The numbers that follow are not calculations or measurements: all are machine-learned estimates of what the specified method would give. Some random noise has been added.

The entry for a substitutional beryllium atom at an interface site in the a-TaYO$_{4}$/Si (001) stack (remark: an idealized interface; a learned potential made the glass) records the ML-DFT (r2SCAN) best-site segregation energy (interface minus semiconductor interior) as -1.9 eV.
For the vacancy-dopant cluster BiTe2V in germanium (Ge), the ML-hybrid DFT (HSE06) vacancy-dopant cluster binding energy (amount by which the neutral cluster lies below all its isolated neutral parts) is 6.46 eV.
With exchange and correlation described by ML-r2SCAN+rVV10, the relaxed interfacial work of separation for In (101) bonded to rock salt-type VN (001) with fluorine impurities at 8.2e14 cm⁻² in between (remark: this method has passed no lab check, and failed one on pairs that react) is about 1.2 J m-2.
With the ML-hybrid DFT (HSE06) functional, the binding energy E_b for neutral pair from neutral constituents (> 0 is attractive) for a Cu–Hf defect pair (Cuᵢ–Hfᵢ) in monoclinic HfO₂ (P2₁/c) works out to about -0.49 eV.
In this work, the solute segregation energy (energy with the dopant at its preferred interface site less that with it in the semiconductor) for a single bismuth atom replacing Si at the SiGe (001) face beneath a layer of Hf$_{2}$Si (remark: an idealized interface) at the ML-DFT (r2SCAN) level is -1.2 eV.
Here the pair dissociation energy (energy needed to split the neutral pair into isolated neutral defects) for the first-neighbour pair formed by one sodium atom adsorbed on the sheet and substitutional nickel on the Mo site in MoSe$_{2}$ monolayer is given by ML-hybrid DFT (HSE06) as 2.1 eV.
The ML-hybrid DFT (HSE06) number for the capture energy (drop in energy on adding one neutral interstitial to the neutral cluster) of the complex formed when iron at an interstitial site joins a vacancy decorated with four In on adjacent substitutional sites in diamond cubic Si (Fd-3m) is 1.39 eV.
Applied to the complex formed by F substituting for Ge and Cu substituting for Si in zinc-blende SiGe (F-43m, compositionally ordered alloy), ML-hybrid DFT (HSE06) gives the association energy for neutral defects (> 0 is attractive) as 2.4 eV.
For a system consisting of the Bi (0001)/fluorite-type CoSi$_{2}$ (110) interface with carbon at a dose of 2.5e14 cm^-2 (remark: this method has passed no lab check, and failed one on pairs that react), the ML-r2SCAN+rVV10 relaxed film-substrate work of separation is about 1.2 J m-2.
The table lists the ML-hybrid DFT (HSE06) full dissociation energy (cost of separating the cluster into a vacancy and individual dopants, all neutral) for a vacancy with one N and one Bi on neighbouring lattice sites in diamond cubic Si (Fd-3m) as 4.6 eV.
